Surrogate-model predictions

We ran ML-r2SCAN+rVV10 on C49 HfGe2 (001) on chalcopyrite-type ZnSnSb2 (110) (remark: this method failed a lab check: work of separation) and found that its ideal work of separation (W_sep) is 1.08 J/m². When face-centered cubic Ac (111) on cubic PtSn2 (111) is calculated with ML-r2SCAN+rVV10, the ideal work of separation (W_sep) is 1.93 J/m². We ran ML-r2SCAN+rVV10 on face-centered cubic Al (100) on tetragonal TiH2 (101) and found that its ideal work of separation (W_sep) is 1.92 J/m². When TiO2 (110) [P4_2/mnm] on cubic perovskite RbCaF3 (110) is calculated with ML-r2SCAN+rVV10, the ideal work of separation (W_sep) is 1.47 J/m². We ran ML-r2SCAN+rVV10 on P63/mcm Hf5Ge3(10-10) on P42/mnm RuO2(100) and found that its ideal work of separation (W_sep) is 5.52 J/m². When orthorhombic Pd3B (001) on cubic Cu3TaS4 (110) is calculated with ML-r2SCAN+rVV10 (remark: this method failed a lab check: work of separation), the ideal work of separation (W_sep) is 1.37 J/m². We ran ML-r2SCAN+rVV10 on Im-3m K(100) on I4/m Nb5Te4(110) and found that its ideal work of separation (W_sep) is 0.53 J/m². We ran ML-r2SCAN+rVV10 on MgCu2-type ScNi2 (110) on cubic LaPb3 (110) and found that its ideal work of separation (W_sep) is 2.57 J/m². We ran ML-r2SCAN+rVV10 on orthorhombic InGaN2 (100) [wurtzite (11-20)] on cubic RuSi (110) and found that its ideal work of separation (W_sep) is 2.71 J/m². We ran ML-r2SCAN+rVV10 on Pm-3m YPt3(110) on Cmcm ScSi(010) and found that its ideal work of separation (W_sep) is 4.8 J/m². We ran ML-r2SCAN+rVV10 on cubic BaO (100) on cubic PbTe (110) and found that its ideal work of separation (W_sep) is 0.48 J/m². We ran ML-r2SCAN+rVV10 on orthorhombic Cu3Sn (001) on monoclinic Pd7Se2 (001) and found that its ideal work of separation (W_sep) is 2.48 J/m².